Estimates, from a fitted model

For each compound: ML-estimated formation energy [eV/at.]; ML-estimated rigidity [gigapascals]
stannic sulfite (Sn(SO3)2) = -1.4, 12.1
As3Te4 = -0.06, 19.0
rhodium monophosphide (RhP) = -0.71, 85
Rb2CS3 = -0.8, 6.0
tellurium(IV) bromide (TeBr4) = -0.39, 5.6
K2SnPdS4 (I-42m) = -0.9, 12.2
CaBeH4O4 = -2.0, 27.7
Ti2InFeSbS8 = -1.0, 25.3
K2MnO3 = -1.9, 25.0
BaCeS3 (Pnma) = -2.3, 24.6
NaCaN = -0.53, 37.0
K2SnI6 (P21/c) = -1.0, 4.59
Ce5Pt3 = -1.0, 20.9
Dy2Ru2O7 (Fd-3m) = -2.5, 84
LiTa3S8 = -1.1, 24.6
TaI = -0.36, 15.6
NbAl0.91Cu1.09 = -0.31, 87
GdCo0.97Fe0.03O2.968 = -2.6, 89
SeSi2 = -0.30, 25.0
EuSn (P4/mmm) = -0.79, 25.4
CsCu2Br5 = -0.9, 6.2
Nb5.82Ni7.18 (R-3m) = -0.25, 82
NaTcS4 = -0.65, 10.8
cesium tetrabromopalladate (Cs2PdBr4) = -1.4, 5.1